Task: estimate the ML-r2SCAN meta-GGA result for a (101̄0)-oriented Nb₁₁N₁₄ surface [P3₁].
Answer: work function φ 3.87 eV

Q: What does ML-GW (G0W0@r²SCAN) give for ZnCa₃SrO₅ [I4/mmm]?
A: The estimated band-gap energy is 4.63 eV.

Q: What does ML-r²SCAN+U and HSE06 give for NiSeO₄ [Cmcm]?
A: The εs is 6.8.

Task: estimate the ML-r2SCAN meta-GGA result for amorphous niobium-lanthanum-boron (60 at.% Nb, 13 at.% La and 27 at.% B) (remark: a learned potential made the glass).
Answer: per-atom formation energy -0.04 eV/atom

Task: estimate the ML-r2SCAN meta-GGA result for Sn₃HfSc₁₂ [P4/mmm].
Answer: plasma frequency ωp 2.03 eV

Q: What does ML-r²SCAN+rVV10 with HSE06 band edges give for a R3̄m SnSb₂Te₄(0001)/P6₃/mmc MoTe₂(0001) stack?
A: The valence band step from MoTe₂ to SnSb₂Te₄ is 0.46 eV.

Q: What does ML-r²SCAN+rVV10 give for a (101)-oriented SnCuGe₂As₄ surface [I4̄]?
A: The surface energy is 0.59 J m⁻².

Task: estimate the ML-DD-RSH-CAM result for a Li_Mg center in V₂Mg₃O₈ [R3̄m] (remark: further charges may be stable).
Answer: (0/-) charge transition level above the VBM 1.87 eV

Task: estimate the ML-r²SCAN+rVV10 result for amorphous Si₃₀.₁Te₈O₃₃.₄N₂₈.₅ (remark: a learned potential made the glass).
Answer: per-atom formation energy -1.73 eV/atom

Task: estimate the ML-r²SCAN+rVV10 result for amorphous Ge₁₈.₁Zr₁₀.₉B₅.₁O₆₅.₈ (remark: a learned potential made the glass).
Answer: density ρ 4.21 g cm⁻³

Q: What does ML-r²SCAN with HSE06's shift give for amorphous Te₂₉.₃Hf₄O₆₆.₇ (remark: a learned potential made the glass; this method failed a lab check)?
A: The estimated Tauc gap is 3.61 eV.

Task: estimate the ML-HSE06+SOC result for the Ge₀.₈₇₅Sn₀.₁₂₅/Si₀.₂₈₁₂₅Ge₀.₇₁₈₇₅ heterojunction, (110) orientation, at the in-plane lattice constant of InP (remark: this method failed a lab check).
Answer: valence band step from Si₀.₂₈₁₂₅Ge₀.₇₁₈₇₅ to Ge₀.₈₇₅Sn₀.₁₂₅ 0.17 eV

Q: What does ML-r2SCAN meta-GGA give for GaMg₆Si [Amm2]?
A: The compression modulus is 48.5 GPa.

Task: estimate the ML-r²SCAN+rVV10 result for C2/c PrNbO₄(010) on an I4̄2d CuGaSe₂(101) substrate, lattice match 2 (remark: this method failed a lab check).
Answer: ideal work of separation 0.48 J m⁻²

Q: What does ML-r²SCAN+U give for Rb2NaMnO4 [P21/m] (at 300 K)?
A: The phonon thermal conductivity of the isotopically pure crystal is 0.81 W/(m K).

Q: What does ML-HSE06+SOC give for the Si₀.₄₃₇₅Ge₀.₅₆₂₅/Si₀.₅Ge₀.₅ heterojunction, (001) orientation, at the in-plane lattice constant of Ge (remark: this method failed a lab check)?
A: The conduction band step from Si₀.₄₃₇₅Ge₀.₅₆₂₅ to Si₀.₅Ge₀.₅ is -0.06 eV.